Estimated by a model fitted to DFT

We ran ML-r2SCAN+rVV10 on P42/mnm RuO2(100) on Pnnm Pd2B(110) and found that its work of separation W_sep is 2 J m⁻².
We ran ML-r2SCAN+rVV10 on ZrW₂(100) (Fd3̄m)/FePt(100) (P4/mmm) and found that its work of separation W_sep is 5.1 J m⁻².
We ran ML-r2SCAN+rVV10 on P42/mnm SnO2(110) on Pnma SrZnO2(101) and found that its work of separation W_sep is 1.1 J m⁻².
We ran ML-r2SCAN+rVV10 on TiRu(110) (Pm3̄m)/TaN(112̄0) (P6̄2m) and found that its work of separation W_sep is 3.9 J m⁻².
When P-6m2 NbN(10-10) on Im-3m Mo(100) is calculated with ML-r2SCAN+rVV10, the work of separation W_sep is 3.6 J m⁻².
When Pm-3m MgAu(111) on P-3m1 Ni2In3(10-10) is calculated with ML-r2SCAN+rVV10, the work of separation W_sep is 2.2 J m⁻².
When LiTl(100) (Pm3̄m)/TaN(100) (Fm3̄m) is calculated with ML-r2SCAN+rVV10, the work of separation W_sep is 1.2 J m⁻².
When P63/mmc V2AlC(0001) on Fd-3m MgRh2O4(111) is calculated with ML-r2SCAN+rVV10 (remark: this method failed a lab check: work of separation), the work of separation W_sep is 4.1 J m⁻².
When Zr₃Si(100) (P4₂/n)/IrO₂(101) (P4₂/mnm) is calculated with ML-r2SCAN+rVV10, the work of separation W_sep is 5.6 J m⁻².
We ran ML-r2SCAN+rVV10 on the Pt₃Sn(111)–Zr-terminated Zr₂SnC(0001) (211 MAX type) interface (remark: this method has passed no lab check, and failed one on pairs that react) and found that its work of separation W_sep is 4.6 J m⁻².
When Cu₂HgGeS₄(110) (I4̄2m)/LiO(101̄0) (P6₃/mmc) is calculated with ML-r2SCAN+rVV10, the work of separation W_sep is 0.3 J m⁻².
We ran ML-r2SCAN+rVV10 on Hf₃AlN(001) (Cmcm)/Co₃O₄(110) (Fd3̄m) (remark: this method failed a lab check: work of separation) and found that its work of separation W_sep is 5.7 J m⁻².
When the Fe(110)–TiSi₂(111) (C54 structure) interface is calculated with ML-r2SCAN+rVV10 (remark: this method has passed no lab check, and failed one on pairs that react), the work of separation W_sep is 4.1 J m⁻².
We ran ML-r2SCAN+rVV10 on PdCu₃(111) (Pm3̄m)/TiSi₂(001) (Cmcm) and found that its work of separation W_sep is 3.2 J m⁻².
When BaAg₅(0001) (P6/mmm)/Zr(101̄1) (P6₃/mmc) is calculated with ML-r2SCAN+rVV10, the work of separation W_sep is 2.7 J m⁻².
We ran ML-r2SCAN+rVV10 on ZrRh₃(110) (Pm3̄m)/Na₂Se(110) (Fm3̄m) (remark: this method failed a lab check: work of separation) and found that its work of separation W_sep is 1.4 J m⁻².
We ran ML-r2SCAN+rVV10 on Au(001) on CaO(110) (rock salt structure) (remark: this method failed a lab check: a work of adhesion's change between two substrates) and found that its work of separation W_sep is 1.3 J m⁻².
We ran ML-r2SCAN+rVV10 on Pnnm CrB4(001) on R-3c TeO3(01-12) (remark: this method failed a lab check: work of separation) and found that its work of separation W_sep is 4.1 J m⁻².
We ran ML-r2SCAN+rVV10 on the Ga(010)–YSi(111) (CrB type) interface (remark: this method has passed no lab check, and failed one on pairs that react) and found that its work of separation W_sep is 1.8 J m⁻².
We ran ML-r2SCAN+rVV10 on Cmcm NiB(010) on Fd-3m MgCu2(110) and found that its work of separation W_sep is 2.9 J m⁻².
When KInTe₂(211) (I4/mcm)/InSe(0001) (P6₃/mmc) is calculated with ML-r2SCAN+rVV10, the work of separation W_sep is 0.2 J m⁻².
When ZrO₂(110) (Fm3̄m)/ScPO₄(110) (I4₁/amd) is calculated with ML-r2SCAN+rVV10, the work of separation W_sep is 1.6 J m⁻².
When TaN(101̄0) (P6̄2m)/V₃B₂(110) (P4/mbm) is calculated with ML-r2SCAN+rVV10, the work of separation W_sep is 4.9 J m⁻².
When P63/mmc Mo2GaC(0001) on Fm-3m Na2S(111) is calculated with ML-r2SCAN+rVV10 (remark: this method failed a lab check: work of separation), the work of separation W_sep is 1 J m⁻².